Machine-learning estimates, not calculations

Compound; Method; Remark; Ideal work of separation [J/m2]
I-42d ZnGeAs2(100) with a Cmcm TaB(111) overlayer; ML-estimated r2SCAN+rVV10; this method failed a lab check: work of separation; 2.2
Fddd BaAu2P4(001) with a P6_3/mmc PtSn(10-10) overlayer; ML-estimated r2SCAN+rVV10; this method failed a lab check: work of separation; 1.4
P6_3/mmc Lu(10-10) with a Pm-3m ZrRh3(100) overlayer; ML-estimated r2SCAN+rVV10; -; 5.1
F-43m HfPdSn(100) with a Pa-3 MgSe2(100) overlayer; ML-estimated r2SCAN+rVV10; -; 1.7
R-3m RbSmSe2(10-14) with a P6_3/mmc Na3P(0001) overlayer; ML-estimated r2SCAN+rVV10; -; 0.5
Pm-3m FeNi3(111) with a Pm-3m SmRh(111) overlayer; ML-estimated r2SCAN+rVV10; -; 3.5
I4/mmm K2UO4(001) on R-3m Ca2PI(10-14); ML-estimated r2SCAN+rVV10; -; 0.7
Ir(001)/BaF2(110) (fluorite type); ML-estimated r2SCAN+rVV10; this method failed a lab check: a work of adhesion's change between two substrates; 0.6
CuAu(101)/PtCoO2(01−12) (delafossite type); ML-estimated r2SCAN+rVV10; this method has passed no lab check, and failed one on pairs that react; 1.9
R-3m Cs2O(0001) with a Pm-3m Fe4N(111) overlayer; ML-estimated r2SCAN+rVV10; this method failed a lab check: work of separation; 0.5
P4_2/mnm ZnF2(100) with a P-6m2 MoC(10-10) overlayer; ML-estimated r2SCAN+rVV10; this method failed a lab check: work of separation; 0.5
Fd-3m C(110) with a Pm-3m VRh3(110) overlayer; ML-estimated r2SCAN+rVV10; this method failed a lab check: work of separation; 4.7